These calculated values have been blurred a little, so none is exact

formula	system	method	remark	depth of the 0/-2 level below the CBM [eV]
monoclinic HfO2	Ca_Hf substitution	approximate HSE06	the host may rearrange around Ca_Hf(0)	4.43